Machine-learning estimates, not calculations

| crystal | theory | remark | ideal work of separation [J/m2] |
|---|---|---|---|
| CsCl-type VTc(100)/orthorhombic Ag3PS4(100) interface | surrogate r2SCAN+rVV10 | this method failed a lab check: work of separation | 3.45 |